Approximate values from a learned model for real and hypothetical materials (not calculations).

When the interface between Mn$_3$Cu and SiO$_2$ is calculated with ML-DFT (r2SCAN) (remark: a learned potential made the glass), the unrelaxed work of separation is 0.70 J m⁻².
We ran ML-r2SCAN with HSE06's shift on melt-quenched amorphous SnSiTeS (atomic ratio Sn:Si:Te:S = 15:9:10:66) (remark: a learned potential made the glass; this method failed a lab check) and found that its predicted optical band gap (Tauc) is 1.22 eV.
When melt-quenched amorphous GeSiTe (atomic ratio Ge:Si:Te = 28:46:26) is calculated with ML-r2SCAN+rVV10 (remark: a learned potential made the glass), the elastic modulus is 59 GPa.
We ran ML-DFT (r2SCAN) on amorphous SiO2/HfO2 with an oxide layer of Y (remark: a learned potential made the glass; this method failed a lab check; the HfO2 is largely crystalline) and found that its V$_{th}$ shift is -0.389 V.